Estimates, from a fitted model

For each compound: ML-estimated C11 [GPa]; ML-estimated heat of formation [eV/atom]; ML-estimated bulk modulus [GPa]; ML-estimated θ_D [K]; ML-estimated coefficient of thermal conductivity [W/(m K)]
intermetallic Fe0.85Mn0.15, 200 0.01 140 440 34.5
Ga4Ge3, 100 -0.03 64 300 4.40
TiGe0.591Si1.379, 290 -0.56 140 610 45.3
ZrSnO4 (zirconium tin oxide), 340 -2.90 200 550 11.7
Cd2Se3TeZn2, 78 -0.71 55 210 2.46
BaBr3Rb, 36 -2.38 17 140 0.74
Cs2CuBiI6, 30 -0.95 16 110 0.278
LiZnF3 (lithium zinc fluoride), 140 -2.86 79 460 3.65
F16KNdSe2, 27 -2.32 16 200 0.88
CeRu2O2 (cerium ruthenium oxide), 310 -1.83 190 360 5.0
LuAg3N2 (lutetium silver nitride), 180 -0.29 110 230 1.92
Tb0.3La0.7I3 (terbium lanthanum iodide), 42 -1.70 22 140 0.498
Y0.25Zr0.75, 120 -0.07 73 280 14.8
Rb3SrLiN2 (rubidium strontium lithium nitride), 38 -0.22 24 180 1.03
B2Rh, 380 -0.26 260 590 49.4
Ba0.06Eu0.94S (barium europium sulfide), 120 -2.46 58 260 2.53
Cs2AgHoBr6 (cesium silver holmium bromide), 39 -1.89 21 140 0.350
Al2Ge3O12Zn3 (Ia-3d, cubic), 270 -2.35 170 590 4.30
In0.9748Si0.0252 (indium silicide) (I4/mmm, tetragonal), 49 -0.03 42 120 55
intermetallic V0.53Cr0.47, 320 -0.06 180 460 58
HfCoCl6 (hafnium cobalt chloride), 30 -1.70 14 190 1.40
Zr2Ho2O7 (zirconium holmium oxide) (Fd-3m, cubic), 310 -3.84 170 510 1.89
Tl2Ni3Cl8 (thallium nickel chloride), 43 -1.07 23 170 0.98
FINi, 90 -1.21 28 200 3.61
GaLuN2Ni2, 310 -0.81 170 370 15.5
intermetallic Nb0.43Mo0.57, 380 -0.11 220 380 107
P0.2Al0.8, 130 -0.20 78 460 25.0
SrOs4Ge12 (strontium osmium germanide), 220 -0.19 140 320 3.82
B3Ga4As7, 160 -0.20 100 420 24.3
Ca0.01Mg0.008Mn0.98Cu0.002CO3, 220 -1.86 110 530 4.20
Al0.8Co6.004Ni0.316W0.88, 300 -0.12 220 470 16.6
TmRh4Cu, 250 -0.38 180 310 22.7